Machine-learning estimates, not calculations

Crystal  Theory  Remark  Work of separation [J/m²]
cubic Al(100)/cubic ScRh3(110) stack  ML-estimated r2SCAN+rVV10  -  5.18
P4/nmm WO3(001) on Cmcm Ca3VN3(100)  ML-estimated r2SCAN+rVV10  -  1.33
cubic Co2MnSi(110)/cubic Rh(110) stack  ML-estimated r2SCAN+rVV10  -  4.71
monoclinic Nb2O5(100)/orthorhombic PbBr2(001) stack  ML-estimated r2SCAN+rVV10  -  0.38
P-3m1 Ti2O(0001) on P63/mmc PdTe(0001)  ML-estimated r2SCAN+rVV10  -  3.88
tetragonal Hf2Si(211)/cubic Au(100) stack  ML-estimated r2SCAN+rVV10  -  3.58
cubic Ca(110)/cubic ZrMo2(110) stack  ML-estimated r2SCAN+rVV10  -  2.37
Cmcm HfTe5(010) on Fm-3m Fe3Al(111)  ML-estimated r2SCAN+rVV10  -  1.87
cubic Ag(111)/tetragonal CaZnF4(101) stack  ML-estimated r2SCAN+rVV10  this method failed a lab check: work of separation  0.62
P6/mmm ScB2(0001) on Pm-3m ScRh3(110)  ML-estimated r2SCAN+rVV10  -  5.33
Mo(110)/MgF2(100) interface  ML-estimated r2SCAN+rVV10  this method failed a lab check: a work of adhesion's change between two substrates  0.62
cubic SiGe(110)/rhombohedral NaHoS2(10-14) stack  ML-estimated r2SCAN+rVV10  -  0.75